A fitted model's guesses for known or invented materials (not calculations)

## Mg₂AgAs₂O₈ [C2/m]
ML-r2SCAN shifted to the HSE06 gap results
direct absorption coefficient at 589 nm: 0 per μm

## HfLaSbO₆ [P-31c]
ML-r2SCAN shifted to the HSE06 gap results
direct absorption coefficient at 589 nm: 0 per μm

## Sr6SbAs2P [P21/c]
ML-r2SCAN+rVV10 shifted to the HSE06 gap results
direct absorption coefficient at 589 nm: 9 per μm

## PbMnF4 [I41/a]
ML-r2SCAN+U shifted to the HSE06 gap results
direct absorption coefficient at 589 nm: 0 per μm

## NaNiRhF6 [P-31c]
ML-r2SCAN shifted to the HSE06 gap results
direct absorption coefficient at 589 nm: 0 per μm

## Y₁₁Li₆Cs₅O₂₂ [C2]
ML-r2SCAN shifted to the HSE06 gap results
direct absorption coefficient at 589 nm: 0 per μm

## W₂Pb₄IrTiO₁₂ [C2]
ML-r2SCAN+U shifted to the HSE06 gap results
direct absorption coefficient at 589 nm: 6 per μm

## rubidium bismuth molybdate [P-3]
ML-r2SCAN shifted to the HSE06 gap results
direct absorption coefficient at 589 nm: 0 per μm

## NbFrB₂O₆ [P-1]
ML-r2SCAN shifted to the HSE06 gap results
direct absorption coefficient at 589 nm: 0 per μm

## MnSrF₄ [I4₁/a]
ML-r2SCAN+U shifted to the HSE06 gap results
direct absorption coefficient at 589 nm: 0 per μm

## S₁₉H₁₆ClNO [P-1]
ML-r2SCAN+rVV10 shifted to the HSE06 gap results
direct absorption coefficient at 589 nm: 0 per μm

## Bi₂PrTl₃Se₆ [C2/m]
ML-r2SCAN shifted to the HSE06 gap + SOC results
direct absorption coefficient at 589 nm: 29 per μm

## PbTaZnO₄ [C2/c]
ML-r2SCAN+U shifted to the HSE06 gap results
direct absorption coefficient at 589 nm: 3 per μm

## P₂₂H₁₄ [P2₁]
ML-r2SCAN+rVV10 shifted to the HSE06 gap results
direct absorption coefficient at 589 nm: 0 per μm

## InMn₂SbO₆ [P-1]
ML-r2SCAN+U shifted to the HSE06 gap results
direct absorption coefficient at 589 nm: 0 per μm

## Cu₂O₇S₂ [R3]
ML-r2SCAN+rVV10 shifted to the HSE06 gap results
direct absorption coefficient at 589 nm: 1 per μm